Compound, Symmetry, System, Theory, Remark, Result
Al4Mn2TaSbO11F, Cmc21, -, ML-r²SCAN, -, bulk elastic modulus 118 GPa
Ca3Se2S, Cc, -, ML-HSE06, -, predicted band-gap energy 3.95 eV
Os(0001)/B-terminated ScB2(11−21), -, -, ML-r2SCAN+rVV10, this method failed a lab check, interface separation energy 5.00 J/m²
Cs2NaInF6, P-43m, -, ML-r²SCAN, -, E_f -3.02 eV atom⁻¹
orthorhombic Sr2SnS4(100)/tetragonal CuGaS2(101) heterojunction, -, -, ML-r2SCAN+rVV10 with HSE06 band edges, -, valence-band edge of Sr2SnS4 above that of CuGaS2 -1.29 eV
Ba2RaY2Ir8Se20, P-1, -, ML-B3LYP, -, optical dielectric constant 10.2
MgFe4O5, P-1, -, ML-r2SCAN+U, -, G 72 GPa
"Hg0.3125Cd0.3125Mg0.375Se/GaSb, strained to GaSb (001)", -, -, ML-HSE06 with spin–orbit coupling, this method failed a lab check, valence-band edge of Hg0.3125Cd0.3125Mg0.375Se above that of GaSb -1.40 eV
HfNbB3, Cmcm, (010) facet, ML-r²SCAN, -, workfunction 4.12 eV
"a-Ge–Si–Se (36 at.% Ge, 12 at.% Si and 52 at.% Se)", -, -, ML-r2SCAN+D3, a learned potential made the glass, energy of formation -0.18 eV atom⁻¹
Cu(P) alloy at 600 K, -, -, ML-r²SCAN, -, intergranular segregation free energy -0.86 eV
Ta5Si3B, P63/mcm, (10-12) facet, ML-r²SCAN, -, workfunction 4.20 eV
Si5Al4Ge, P4/mmm, (101) facet, ML-r²SCAN, -, workfunction 4.40 eV
magnesium orthotellurate, R3, -, ML-r²SCAN, -, G 89 GPa
Na2TaPN4, I-4, carbon on the nitrogen site (CN), ML-HSE06, further charges may be stable, acceptor level (0/1−) above Ev 1.88 eV
C6H10BaGeO11, Cc, -, ML-r2SCAN+U+rVV10, -, CBM effective mass 7.2 m0